Q: What does ML-r²SCAN+rVV10 with HSE06 band edges give for a Tl (0001) coating on β-YF3-type YF3 (010)?
A: The φBn is 3.11 eV.

Q: What does ML-r²SCAN with HSE06 band edges give for the point defect V_Hg in Mg4HgCd4S9 (magnesium mercury cadmium sulfide) (P3m1, trigonal) (growth conditions most conducive to defect formation) (remark: further charges may be stable)?
A: The energy of defect formation with the Fermi level at the gap centre is 1.92 eV.

Task: estimate the ML-r2SCAN result for the In-Au compound In2Au3 (I4/mmm, tetragonal).
Answer: predicted energy gap 0.00 eV

Q: What does ML-r2SCAN give for amorphous (Al2O3)0.464(Y2O3)0.355(HfO2)0.182 (remark: a learned potential made the glass)?
A: The static dielectric constant is 13.7.